Estimated by a model fitted to DFT

| crystal | method | remark | ideal work of separation [J/m²] |
|---|---|---|---|
| Pnma PtSi(011) on Fm-3m Ac(111) | ML-r2SCAN+rVV10 | - | 2.83 |
| Nb<sub>3</sub>Ge (111)/Ta (110) | ML-r2SCAN+rVV10 | - | 4 |
| TiAl (110)/cubic ZnS (110) | ML-r2SCAN+rVV10 | this method failed a lab check: work of separation | 1.41 |
| YbSi<sub>2</sub> (11-20)/Hf<sub>2</sub>S (10-12) | ML-r2SCAN+rVV10 | - | 2.48 |